Rough figures, taken from calculations and perturbed at random

- wurtzite BeO, first-neighbour pair formed by the B_Be substitutional defect and an interstitial H atom: approximate HSE06 CBM-referenced depth of ε(+2/0) 4.79 eV
- hafnon, HfSiO4, Al on Si's site next to Si on Hf's site: approximate HSE06 (remark: Al_Si–Si_Hf can rearrange into a lower defect) 0/-1 thermodynamic level below the CBM 6.42 eV